Rough figures, taken from calculations and perturbed at random

## monoclinic HfO2, single Lu atom replacing Hf paired with Li at an interstitial site at nearest-neighbour distance
approximate HSE06 results
remark: some electrons of Lu_Hf–Li_i(-1) may be the host's own
binding energy of the -1 complex: 0.01 eV